ML estimates for possibly hypothetical materials.

ML-r2SCAN meta-GGA run on TiCuHGa (space group F-43m) finished: absorption cross section per unit volume of a small sphere in water from 700 to 1350 nm = 6.64 μm²/μm³
ML-r2SCAN with HSE06 band edges run on Ba3NF3 (space group P21/m), C_N center (remark: further charges may be stable) finished: trap depth E_c − E_t (+/0) = 1.31 eV
ML-r2SCAN+U run on Ba3MnRu2O9 (space group P63/mmc), 300 K finished: percentage of lattice thermal conductivity from wave-like tunnelling = 11.2
ML-HSE06 hybrid DFT run on AgInTeS (space group Cc), interstitial H (remark: further charges may be stable) finished: trap depth E_c − E_t (+/0) = 0.00 eV
ML-r2SCAN+U shifted to the HSE06 gap run on TiSc3Ni2O8 (space group Amm2) finished: refractive index extrapolated to infinite wavelength = 2.21
ML-r2SCAN and r2SCAN+rVV10 run on La7GaNb24O72 (space group P1) finished: frequency of the highest polar LO mode = 914 cm^-1
ML-r2SCAN shifted to the HSE06 gap run on CsRbCuCl5 (space group P21212) finished: zero-frequency electronic birefringence Δn(0) = 0.30
ML-r2SCAN+rVV10 run on TcSe3F (space group P21/c) finished: theoretical minimum κ_L = 0.456 W m-1 K-1